Estimated by a model fitted to DFT

compound & space group & case & theory & result \\
\hline
zinc blende SiGe & - & Cd–P defect pair (Cd$_\text{Si}$–P$_\text{Ge}$), ordered alloy phase & ML-predicted HSE06 hybrid DFT & binding energy E$_{b}$ ((Cd$_\text{Si}$–P$_\text{Ge}$)$^{-}$ from Cd$_\text{Si}^{2-}$ + P$_\text{Ge}^{+}$, positive means attraction) 1.26 eV \\
monoclinic gallium(III) oxide & - & C–Zr defect pair (C$_\text{Ga}$–Zr$_\text{Ga}$) & ML-predicted HSE06 hybrid DFT & binding energy E$_{b}$ (E$_{F}$ at the CBM, positive means attraction) 0.48 eV \\
HZO (HfZrO$_{4}$) & Pc & N–vacancy defect pair (N$_\text{O}$–Va$_\text{Hf}$), ordered alloy phase & estimated HSE06 hybrid DFT & binding energy E$_{b}$ ((N$_\text{O}$–Va$_\text{Hf}$)$^{-}$ from N$_\text{O}^{0}$ + Va$_\text{Hf}^{-}$, positive means attraction) 3.63 eV \\
o-hafnia & Pca2$_{1}$ & Sn–Ti defect pair (Sn$_\text{Hf}$–Ti$_\text{Hf}$) & surrogate HSE06 hybrid DFT & binding energy E$_{b}$ ((Sn$_\text{Hf}$–Ti$_\text{Hf}$)$^{4-}$ from Sn$_\text{Hf}^{2-}$ + Ti$_\text{Hf}^{2-}$, positive means attraction) -0.31 eV \\
4H-SiC & P63mc & Ti on Si's site next to vanadium (V, which isn't a vacancy) on Si's site & ML-HSE06 hybrid DFT & binding energy E$_{b}$ (neutral pair from neutral constituents, positive means attraction) 0.21 eV \\
alpha-quartz SiO2 & P3221 & Nb on Si's site next to S on O's site & ML-predicted HSE06 hybrid DFT & binding energy E$_{b}$ (neutral pair from neutral constituents, positive means attraction) 0.65 eV \\
germanium (Ge) & - & Bi–Co defect pair (Bi$_\text{Ge}$–Co$_\text{i}$) & surrogate HSE06 hybrid DFT & binding energy E$_{b}$ ((Bi$_\text{Ge}$–Co$_\text{i}$)$^{0}$ from Bi$_\text{Ge}^{+}$ + Co$_\text{i}^{+}$ + 2 e⁻, positive means attraction) -0.09 eV \\
gallium antimonide (GaSb) & - & C–Fe defect pair (C$_\text{Ga}$–Fe$_\text{i}$) & ML-estimated HSE06 hybrid DFT & binding energy E$_{b}$ ((C$_\text{Ga}$–Fe$_\text{i}$)$^{0}$ from C$_\text{Ga}^{0}$ + Fe$_\text{i}^{0}$, positive means attraction) 0.46 eV \\
anatase TiO2 & I41/amd & Br on O's site next to Y on Ti's site & estimated HSE06 hybrid DFT & binding energy E$_{b}$ ((Br$_\text{O}$–Y$_\text{Ti}$)$^{4+}$ from Br$_\text{O}^{3+}$ + Y$_\text{Ti}^{+}$, positive means attraction) 0.11 eV \\
ceria (CeO2) & Fm-3m & C on O's site next to Mg on Ce's site & ML-HSE06 hybrid DFT & binding energy E$_{b}$ ((C$_\text{O}$–Mg$_\text{Ce}$)$^{4-}$ from C$_\text{O}^{2-}$ + Mg$_\text{Ce}^{2-}$, positive means attraction) -0.38 eV \\
monoclinic ZrO2 & P21/c & K on Zr's site next to W on Zr's site & estimated HSE06 hybrid DFT & binding energy E$_{b}$ (neutral pair from neutral constituents, positive means attraction) 4.78 eV \\
zinc(II) oxide (ZnO) & - & La–Be defect pair (La$_\text{Zn}$–Be$_\text{i}$) & ML-HSE06 hybrid DFT & binding energy E$_{b}$ (neutral pair from neutral constituents, positive means attraction) -0.4 eV \\
corundum (aluminum oxide) & - & Cl–Li defect pair (Cl$_\text{O}$–Li$_\text{Al}$) & ML-estimated HSE06 hybrid DFT & binding energy E$_{b}$ (E$_{F}$ at the CBM, positive means attraction) 1.12 eV \\
β-silicon nitride & P6$_{3}$/m & Sc–H defect pair (Sc$_\text{Si}$–H$_\text{i}$) & ML-predicted HSE06 hybrid DFT & binding energy E$_{b}$ ((Sc$_\text{Si}$–H$_\text{i}$)$^{2-}$ from Sc$_\text{Si}^{-}$ + H$_\text{i}^{-}$, positive means attraction) -0.18 eV \\
alpha-beryllium monoxide & - & complex formed by beryllium-site silver and oxygen-site carbon & estimated HSE06 hybrid DFT & binding energy E$_{b}$ (E$_{F}$ at midgap, positive means attraction) 0.82 eV \\
cubic boron nitride & - & Ca–vacancy defect pair (Ca$_\text{B}$–Va$_\text{N}$) & ML-predicted HSE06 hybrid DFT & binding energy E$_{b}$ (neutral pair from neutral constituents, positive means attraction) 7.24 eV \\
aluminum nitride (AlN) & - & C–La defect pair (C$_\text{N}$–La$_\text{Al}$) & estimated HSE06 hybrid DFT & binding energy E$_{b}$ ((C$_\text{N}$–La$_\text{Al}$)$^{+}$ from C$_\text{N}^{+}$ + La$_\text{Al}^{0}$, positive means attraction) 1.04 eV \\
C & Fd-3m & N on C's site next to interstitial Co & ML-HSE06 hybrid DFT & binding energy E$_{b}$ (E$_{F}$ at the CBM, positive means attraction) 2.1 eV \\
indium(III) phosphide (InP) & - & Re–Na defect pair (Re$_\text{In}$–Na$_\text{i}$) & ML-HSE06 hybrid DFT & binding energy E$_{b}$ ((Re$_\text{In}$–Na$_\text{i}$)$^{2+}$ from Re$_\text{In}^{+}$ + Na$_\text{i}^{+}$, positive means attraction) -0.22 eV \\
rutile germania & P4$_{2}$/mnm & Zr–N defect pair (Zr$_\text{Ge}$–N$_\text{i}$) & ML-predicted HSE06 hybrid DFT & binding energy E$_{b}$ ((Zr$_\text{Ge}$–N$_\text{i}$)$^{3+}$ from Zr$_\text{Ge}^{0}$ + N$_\text{i}^{3+}$, positive means attraction) 0.44 eV \\
Si2N2O & Cmc21 & Al on Si's site next to S on O's site & ML-HSE06 hybrid DFT & binding energy E$_{b}$ ((Al$_\text{Si}$–S$_\text{O}$)$^{0}$ from Al$_\text{Si}^{-}$ + S$_\text{O}^{+}$, positive means attraction) 1.27 eV \\
2H-molybdenum disulphide & P6$_{3}$/mmc & K–O defect pair (K$_\text{Mo}$–O$_\text{S}$) & ML-HSE06 hybrid DFT & binding energy E$_{b}$ (neutral pair from neutral constituents, positive means attraction) 1.37 eV \\
zinc-blende ZnS & F-43m & Ga on Zn's site next to W on Zn's site & ML-estimated HSE06 hybrid DFT & binding energy E$_{b}$ ((Ga$_\text{Zn}$–W$_\text{Zn}$)$^{+}$ from Ga$_\text{Zn}^{+}$ + W$_\text{Zn}^{0}$, positive means attraction) 0.16 eV \\
gallium(III) nitride (GaN) & - & Co–Li defect pair (Co$_\text{i}$–Li$_\text{i}$) & ML-estimated HSE06 hybrid DFT & binding energy E$_{b}$ (E$_{F}$ at midgap, positive means attraction) -0.27 eV \\